ML-r2SCAN+rVV10 gives a film of Rh(111) on C-terminated W2C(110) (remark: this method failed a lab check) a reversible work per unit area to separate the interface into two free surfaces of 4.05 J m⁻². ML-r2SCAN+rVV10 predicts that a film of Mo(110) on LiGaO2(100) (remark: this method failed a lab check) has a reversible work per unit area to separate the interface into two free surfaces of 2.51 J m⁻². ML-r2SCAN+rVV10 gives Sb(0001) on K-ended KMgF3(001) (cubic perovskite structure) (remark: this method failed a lab check) a reversible work per unit area to separate the interface into two free surfaces of 0.19 J m⁻². ML-r2SCAN+rVV10 predicts that a film of Os(0001) on Al-terminated LiAlO2(101) (remark: this method failed a lab check) has a reversible work per unit area to separate the interface into two free surfaces of 1.76 J m⁻². ML-r2SCAN+rVV10 gives a film of Sb(0001) on SrHfO3(001) (remark: this method failed a lab check) a reversible work per unit area to separate the interface into two free surfaces of 0.42 J m⁻². ML-r2SCAN+rVV10 predicts that a film of Zr(0001) on IrO2(101) (remark: this method failed a lab check) has a reversible work per unit area to separate the interface into two free surfaces of 6.08 J m⁻². ML-r2SCAN+rVV10 gives a film of AgMg(110) on LaPO4(010) (remark: this method failed a lab check) a reversible work per unit area to separate the interface into two free surfaces of 0.64 J m⁻². ML-r2SCAN+rVV10 gives a film of Tl(0001) on YAlO3(100) (remark: this method failed a lab check) a reversible work per unit area to separate the interface into two free surfaces of 0.61 J m⁻². ML-r2SCAN+rVV10 predicts that a film of Pd(111) on RuB2(210) (remark: this method failed a lab check) has a reversible work per unit area to separate the interface into two free surfaces of 3.77 J m⁻². ML-r2SCAN+rVV10 predicts that Au(001) on NaF(001) (rock salt structure) (remark: this method failed a lab check) has a reversible work per unit area to separate the interface into two free surfaces of 0.41 J m⁻². ML-r2SCAN+rVV10 predicts that a film of Ga(010) on B-terminated AlB2(0001) (remark: this method failed a lab check) has a reversible work per unit area to separate the interface into two free surfaces of 2.10 J m⁻². ML-r2SCAN+rVV10 gives Pb(111) on BeAl2O4(100) (olivine structure) (remark: this method failed a lab check) a reversible work per unit area to separate the interface into two free surfaces of 0.90 J m⁻². ML-r2SCAN+rVV10 gives In(101) on Ti5Si3(10−10) (Mn5Si3 structure) (remark: this method failed a lab check) a reversible work per unit area to separate the interface into two free surfaces of 1.97 J m⁻². ML-r2SCAN+rVV10 gives a film of Au(111) on NiGe(210) (remark: this method failed a lab check) a reversible work per unit area to separate the interface into two free surfaces of 2.12 J m⁻². ML-r2SCAN+rVV10 predicts that a film of Ni(111) on Ti-terminated Ti3AlC2(0001) (remark: this method failed a lab check) has a reversible work per unit area to separate the interface into two free surfaces of 5.26 J m⁻². ML-r2SCAN+rVV10 predicts that a film of Cu3Au(111) on Pd2Si(10−11) (remark: this method failed a lab check) has a reversible work per unit area to separate the interface into two free surfaces of 2.60 J m⁻².